Surrogate-model predictions

We ran surrogate DFT-HSE06 on the Al_Si–Cu_i complex in HfSiO4 in I4_1/amd, no. 141 (remark: shallow levels aren't counted) and found that its transition level above valence band (+2/+1) is 0.78 eV.
We ran estimated DFT-HSE06 on Li on Zr's site next to Ti on Zr's site in monoclinic ZrO2 in P21/c (remark: shallow levels aren't counted) and found that its transition level above valence band (0/-1) is 1.01 eV.
We ran ML-estimated DFT-HSE06 on the V_O–Be_i complex in alpha-quartz SiO2 in P3_221, no. 154 (remark: shallow levels aren't counted) and found that its transition level above valence band (+1/0) is 5.74 eV.
We ran ML-predicted DFT-HSE06 on the Be_Si–In_Si complex in 4H-SiC (remark: shallow levels aren't counted) and found that its transition level above valence band (-2/-3) is 1.82 eV.
We ran ML-estimated DFT-HSE06 on the Cu_Ga–Zr_Ga complex in zincblende GaAs (remark: shallow levels aren't counted) and found that its transition level above valence band (0/-1) is 0.23 eV.
We ran surrogate DFT-HSE06 on the Cl_i–Mn_i complex in zincblende BN (remark: shallow levels aren't counted) and found that its transition level above valence band (+1/0) is 3.74 eV.
When the Nb_Ga–Si_Ga complex in wurtzite GaN in P6_3mc, no. 186 is calculated with estimated DFT-HSE06 (remark: shallow levels aren't counted), the transition level above valence band (+2/+1) is 2.21 eV.
We ran ML-DFT-HSE06 on the Si_As–F_i complex in cubic BAs (remark: shallow levels aren't counted) and found that its transition level above valence band (0/-2) is 1.25 eV.
When the In_Zn–La_Zn complex in cubic ZnS is calculated with estimated DFT-HSE06 (remark: shallow levels aren't counted), the transition level above valence band (+1/0) is 3.29 eV.
When the N_O–Sb_Al complex in corundum (Al2O3) is calculated with ML-estimated DFT-HSE06 (remark: shallow levels aren't counted), the transition level above valence band (+3/+2) is 0.47 eV.
When Te on O's site next to Zn on Ti's site in rutile TiO2 in P42/mnm is calculated with ML-predicted DFT-HSE06 (remark: shallow levels aren't counted), the transition level above valence band (0/-2) is 1.61 eV.
When the Ca_Ga–Mn_i complex in monoclinic Ga2O3 is calculated with surrogate DFT-HSE06 (remark: shallow levels aren't counted), the transition level above valence band (0/-1) is 3.98 eV.
When the K_i–K_i complex in zincblende Si0.5Ge0.5 (alloy in an ordered configuration) is calculated with ML-predicted DFT-HSE06 (remark: shallow levels aren't counted), the transition level above valence band (+2/0) is 1 eV.
When the N_O–Se_O complex in tetragonal rutile SnO2 is calculated with surrogate DFT-HSE06 (remark: shallow levels aren't counted), the transition level above valence band (+3/+2) is 0.97 eV.
When interstitial C next to interstitial K in monoclinic HfO2 in P21/c is calculated with ML-estimated DFT-HSE06 (remark: shallow levels aren't counted), the transition level above valence band (+1/-1) is 3.32 eV.
We ran ML-DFT-HSE06 on the Li_In–N_i complex in cubic In2O3 (remark: shallow levels aren't counted) and found that its transition level above valence band (0/-1) is 2.39 eV.
When the Te_O–H_i complex in cubic Y2O3 in Ia-3, no. 206 is calculated with surrogate DFT-HSE06 (remark: shallow levels aren't counted), the transition level above valence band (+5/+3) is 0.34 eV.
We ran ML-DFT-HSE06 on a complex of germanium-site yttrium and a vanadium interstitial defect in α-quartz GeO2 (remark: shallow levels aren't counted) and found that its transition level above valence band (+2/+1) is 0.72 eV.
When La on Mo's site next to Nb on Mo's site in 2H-MoS2 in P63/mmc is calculated with ML-DFT-HSE06 (remark: shallow levels aren't counted), the transition level above valence band (-1/-2) is 0.78 eV.
When Cl on O's site next to Ge on Cu's site in Cu2O in Pn-3m is calculated with ML-DFT-HSE06 (remark: shallow levels aren't counted), the transition level above valence band (+2/0) is 0.4 eV.
We ran ML-predicted DFT-HSE06 on the Ba_Be–C_i complex in wurtzite BeO (remark: shallow levels aren't counted) and found that its transition level above valence band (0/-1) is 6.27 eV.
When the W_S–Y_W complex in 2H-WS2 in P6_3/mmc, no. 194 is calculated with ML-estimated DFT-HSE06 (remark: shallow levels aren't counted), the transition level above valence band (-1/-2) is 0.65 eV.
When the Li_Al–Zn_Al complex in zincblende AlAs is calculated with ML-DFT-HSE06 (remark: shallow levels aren't counted), the transition level above valence band (0/-1) is 0.11 eV.
We ran ML-predicted DFT-HSE06 on S on Si's site next to interstitial Cr in diamond cubic Si in Fd-3m (remark: shallow levels aren't counted) and found that its transition level above valence band (+1/0) is 0.97 eV.
We ran ML-DFT-HSE06 on the Mo_Al–O_N complex in wurtzite AlN in P6_3mc, no. 186 (remark: shallow levels aren't counted) and found that its transition level above valence band (+4/+3) is 0.21 eV.
We ran ML-estimated DFT-HSE06 on the Se_C–Cl_i complex in C in Fd-3m, no. 227 (remark: shallow levels aren't counted) and found that its transition level above valence band (+3/+2) is 0.55 eV.
When the Mo_La–Li_i complex in A-La2O3 is calculated with ML-estimated DFT-HSE06 (remark: shallow levels aren't counted), the transition level above valence band (+3/+2) is 2.38 eV.
We ran ML-estimated DFT-HSE06 on the Cu_Hf–Ge_Hf complex in ordered Hf0.5Zr0.5O2 in Pc, no. 7 (alloy in an ordered configuration) (remark: shallow levels aren't counted) and found that its transition level above valence band (+2/+1) is 0.43 eV.